Estimates for ideal, clean interfaces

When Pm-3m VTc(111) on Imm2 Cu2SnTe3(121) is calculated with ML-estimated r²SCAN+rVV10, the work of separation (WoS) is 3.4 J m-2.
We ran ML-estimated r²SCAN+rVV10 on indium (110) (I4/mmm) on dititanium nitride (110) (P4<sub>2</sub>/mnm) and found that its work of separation (WoS) is 3.17 J m-2.
When tantalum nitride (10-10) (P-6m2) on Li<sub>2</sub>PdO<sub>2</sub> (001) (Immm) is calculated with ML-estimated r²SCAN+rVV10 (remark: this method failed a lab check: work of separation), the work of separation (WoS) is 0.65 J m-2.
We ran ML-estimated r²SCAN+rVV10 on R-3m SmSI(0001) on Pnma BeAl2O4(100) and found that its work of separation (WoS) is 0.36 J m-2.
When copper (100) (Fm-3m) on Ir<sub>2</sub>Si (010) (Pnma) is calculated with ML-estimated r²SCAN+rVV10, the work of separation (WoS) is 4.2 J m-2.
We ran ML-estimated r²SCAN+rVV10 on Bi<sub>2</sub>OS<sub>2</sub> (001) (P4/nmm) on ruthenium disulfide (100) (Pa-3) and found that its work of separation (WoS) is 1.25 J m-2.
We ran ML-estimated r²SCAN+rVV10 on trinickel phosphide (101) (I-4) on trinickel boride (001) (Pnma) and found that its work of separation (WoS) is 4.11 J m-2.
When a film of iridium (111) on divanadium carbide (111) (ζ-Fe2N type) is calculated with ML-estimated r²SCAN+rVV10 (remark: this method has passed no lab check, and failed one on pairs that react), the interfacial cleavage energy is 4.73 J m-2.
When platinum silicide (101) (Pnma) on sodium sulfide (111) (Fm-3m) is calculated with ML-estimated r²SCAN+rVV10 (remark: this method failed a lab check: work of separation), the work of separation (WoS) is 0.66 J m-2.
When V<sub>2</sub>B<sub>3</sub> (111) (Cmcm) on nickel monoaluminide (110) (Pm-3m) is calculated with ML-estimated r²SCAN+rVV10, the work of separation (WoS) is 3.15 J m-2.
We ran ML-estimated r²SCAN+rVV10 on P63/mmc Mg(0001) on I4/mcm Cr5B3(101) and found that its work of separation (WoS) is 2.95 J m-2.
When TiRu (111) (Pm-3m) on YPt<sub>3</sub> (111) (Pm-3m) is calculated with ML-estimated r²SCAN+rVV10, the work of separation (WoS) is 3.76 J m-2.
When YMg (110) (Pm-3m) on lead titanate (100) (P4mm) is calculated with ML-estimated r²SCAN+rVV10 (remark: this method failed a lab check: work of separation), the work of separation (WoS) is 2.46 J m-2.
We ran ML-estimated r²SCAN+rVV10 on a film of cerium (111) on germanium dioxide (100) (rutile structure) (remark: this method failed a lab check: a work of adhesion's change between two substrates) and found that its interfacial cleavage energy is 4.07 J m-2.
We ran ML-estimated r²SCAN+rVV10 on Ti<sub>5</sub>Se<sub>4</sub> (110) (I4/m) on niobium ditelluride (10-1) (C2/m) and found that its work of separation (WoS) is 0.43 J m-2.
When LiPd (0001) (P-6m2) on Cu<sub>6</sub>Sn<sub>5</sub> (100) (C2/c) is calculated with ML-estimated r²SCAN+rVV10, the work of separation (WoS) is 2.25 J m-2.